Machine-learning estimates, not calculations

[estimated DFT-HSE06] monoclinic HfO2 [P2_1/c, no. 14], Cd_Hf-Se_O complex (remark: shallow levels aren't counted): transition level below conduction band (+4/+2) = 4.47 eV
[ML-predicted DFT-HSE06] 2H-WSe2, Te_Se-V_Se complex: binding energy (positive if they attract) (Te_Se(0) + v_Se(-1) → Te_Se–v_Se(-1)) = 0.22 eV
[estimated DFT-HSE06] HfZrO4 [Pc], Ba on Zr's site next to La on Hf's site, an ordered alloy: binding energy (positive if they attract) (Ba_Zr(-2) + La_Hf(-1) → Ba_Zr–La_Hf(-3)) = -0.06 eV
[surrogate DFT-HSE06] bixbyite In2O3, As_O-N_i complex: binding energy (positive if they attract) (between neutral defects) = 1.02 eV
[ML-DFT-HSE06] wurtzite AlN [P63mc], Sb on Al's site next to interstitial Co: binding energy (positive if they attract) (between neutral defects) = 1.01 eV
[ML-predicted DFT-r2SCAN] tetragonal SrTiO3, migration of the Mo interstitial, 2+ charge state: migration barrier = 1.69 eV
[surrogate DFT-HSE06] wurtzite GaN [P6_3mc, no. 186], Sn_Ga-Cr_i complex: binding energy (positive if they attract) (Sn_Ga(+1) + Cr_i(0) → Sn_Ga–Cr_i(+1)) = 0.15 eV
[ML-estimated DFT-HSE06] zinc blende ZnS [F-43m, no. 216], Na_Zn-Li_i complex: binding energy (positive if they attract) (Na_Zn(-1) + Li_i(+1) → Na_Zn–Li_i(0)) = 0.68 eV
[estimated DFT-HSE06] c-BN, Sr_B-H_i complex: binding energy (positive if they attract) (Sr_B(-1) + H_i(+1) → Sr_B–H_i(0)) = 2.72 eV
[surrogate DFT-HSE06] 4H-SiC, Pt_Si-Si_i complex (remark: shallow levels aren't counted): transition level above valence band (+1/0) = 1.55 eV
[ML-predicted DFT-r2SCAN] bixbyite Y2O3, migration of the Nb interstitial, 2+ charge state: migration barrier = 2.29 eV
[surrogate DFT-HSE06] Ga1 In1 O4 Zn1 [P2/m, no. 10], Al_In-Na_Zn complex, chemically ordered alloy (remark: shallow levels aren't counted): transition level above valence band (0/-1) = 0.6 eV
[ML-predicted DFT-HSE06] diamond cubic Si, As_Si-K_i complex (remark: shallow levels aren't counted): transition level above valence band (+2/0) = 0.92 eV
[ML-DFT-HSE06] orthorhombic Si2N2O, migration of the Ag interstitial, 1- charge state: migration barrier = 0.56 eV
[estimated DFT-HSE06] quartz (SiO2) [P3_221, no. 154], P_Si-Cu_i complex: binding energy (positive if they attract) (P_Si(+1) + Cu_i(+2) → P_Si–Cu_i(+3)) = -2.03 eV
[ML-predicted DFT-HSE06] anatase TiO2 [I41/amd], Mo on Ti's site next to S on O's site: binding energy (positive if they attract) (Mo_Ti(+2) + S_O(+6) → Mo_Ti–S_O(+8)) = -1.31 eV